Approximate values: calculated results with some random noise added.

Next is Ta on Zr's site next to Y on Zr's site in monoclinic ZrO2 (P21/c), where approximate PBE0 puts the association energy for Ta_Zr[0] + Y_Zr[−1] → (Ta_Zr-Y_Zr)[−1] (energy cost of separating the pair) at 0.00 eV.
For interstitial Br (Brᵢ) diffusion in hafnium(IV) oxide (Pca2₁, polar orthorhombic, charge state +1), the barrier to migration in the [1 0 0] direction at the approximate r2SCAN level of theory is about 1.4 eV.
In the case of the Hᵢ–N_O complex in monoclinic zirconium(IV) oxide, the association energy for neutral defects (energy cost of separating the pair) from approximate HSE06 is about 3.9 eV.
Property: max. ETS over solute jumps; system: diffusion of the Se_As-V_As complex in aluminium arsenide (F4̄3m, zinc-blende, charge state -2); approximate r2SCAN value: 2.67 eV.
Our approximate HSE06 estimate of the max. ETS over solute jumps for diffusion of the Si_Al-V_Al complex in aluminium nitride (P6₃mc, wurtzite, charge state -2) is about 2.52 eV.
The approximate r2SCAN value of the E_bind of the vacancy-impurity complex (attractive if > 0) for diffusion of the Sn_Rh-V_Rh complex in elemental rhodium (Fm3̄m, fcc) is 0.32 eV.
Next is the Nᵢ–As_N complex in wurtzite gallium mononitride, where approximate HSE06 puts the association energy for neutral defects (energy cost of separating the pair) at -0.7 eV.
The approximate HSE06 + SOC value of the conduction band offset of ZnSe with respect to Zn₀.₅₆₂₅Cd₀.₄₃₇₅S for the ZnCdS (56.25% Zn)–ZnSe heterointerface (substrate: Zn₀.₅₆₂₅Cd₀.₄₃₇₅S(001)) is about 0.36 eV.
Turning to interstitial Mo (Moᵢ) diffusion in germanium(IV) oxide (P3₁21, α-quartz, charge state +2, unpaired electrons: 2), the approximate r2SCAN migration barrier ΔEm in all three dimensions (upper limit) amounts to about 1.4 eV.
The approximate HSE06 value of the association energy for neutral defects (energy cost of separating the pair) for the O_S–Nb_Mo complex in 2H-moly disulfide is -0.30 eV.
In this work, the electron barrier height for the AlN(0001̄)–TiC interface (remark: this method failed its lab check) at the approximate r2SCAN with HSE06 band edges level is about 0.2 eV.
In this work, the electron barrier height for ZrGa on GaAs(001) (remark: this method failed its lab check) at the approximate r2SCAN with HSE06 band edges level is about 0.53 eV.
Checked the approximate r2SCAN barrier to migration in the [1 0 0] direction for diffusion of the N_O-V_O complex in zirconium(IV) silicate (I4₁/amd, zircon-type, charge state +1) (remark: In r2SCAN a form with the empty site further from the guest, or the host further rearranged, lies up to 0.5 eV below the lowest compact form; The r2SCAN search in 96 sites also met a path whose top is at only about 1.8 eV) and got 2.2 eV.
For the association energy for neutral defects (energy cost of separating the pair) for the Zr_Sc–Si_Sc complex in cubic scandium sesquioxide (Ia3̄), the approximate HSE06 value is 1.0 eV.
The approximate r2SCAN+rVV10 with HSE06 band edges prediction for the electron barrier height of the Au(111)–α-In₂Se₃ monolayer (tetrahedral In down) interface (remark: this method failed a lab check: a barrier's change between two contacts, against spectra) is 0.29 eV.
When interstitial Ni (Niᵢ) diffusion in diindium trioxide (Ia3̄, bixbyite, charge state +2, unpaired electrons: 2) is treated with approximate r2SCAN, the migration barrier for 3D diffusion is 1.01 eV.
If you need the work of separation without relaxation for the ZrTe₂–GaTe monolayer interface, approximate r2SCAN+rVV10 gives 0.11 J/m².
